{"formula": "BaMgNi(PO4)2", "sg": "P-1", "xc": "ML-r²SCAN+U", "vibrational contribution to the free energy at 298 K [meV atom⁻¹]": 61}
{"formula": "monoclinic Ni3Nb", "sg": "P2_1/m", "xc": "ML-DFT (r2SCAN)", "volume-normalized absorption cross section of a small nanosphere in water (400–700 nm) [μm²/μm³]": 7.5}